Machine-learning estimates for possibly hypothetical materials (not first-principles results):

## La4 O3 Se1 (C2/m)
ML-DFT (r2SCAN) results
interband ε2 (1.25 eV): 12.4

## MgRuGe (P4/nmm)
ML-DFT (r2SCAN) results
interband ε2 (1.25 eV): 20.7

## Ca1 Hf1 Mn2 N4 (Imma)
ML-DFT (r2SCAN) results
interband ε2 (1.25 eV): 8.5

## Bi1 O6 Pd1 Sr1 (P312)
ML-DFT (r2SCAN) results
interband ε2 (1.25 eV): 1.84